TiSi/diamond(111) metal-semiconductor junction / ML-r²SCAN / energy per unit interface area: 2.93 J/m^2
orthorhombic Sn4SrTe5 in Immm, (011)-oriented surface, from the bulk band edges / ML-r2SCAN+rVV10 / ionization potential: 4.23 eV
ZrZnBi2 in P6mm, (0001) surface / ML-r2SCAN+rVV10 / surface formation energy: 0.59 J/m^2
orthorhombic Au2RbSe2 in Pnma, neutral vacancy on the Se sublattice, Se-rich / ML-r²SCAN / formation energy E_f: 1.27 eV
CsBr2F7 in P21/c / ML-HSE / optical permittivity ε_opt: 2.40
eulytite-type Bi4Ge3O12(100)/rhombohedral RbYS2(10-11) interface / ML-r2SCAN+rVV10 with HSE06 band edges / valence band offset Ev(Bi4Ge3O12) − Ev(RbYS2): -1.31 eV
a-Y0.47Si0.29Al0.24O1.136N0.339 / ML-r²SCAN (remark: a learned potential made the glass) / total dielectric constant (electronic + ionic): 13.2
Fm-3m Ni(100) on P63mc CdS(10-10) / ML-r2SCAN+rVV10 with HSE06 band edges (remark: this method failed a lab check) / Ec − EF at the interface: 0.30 eV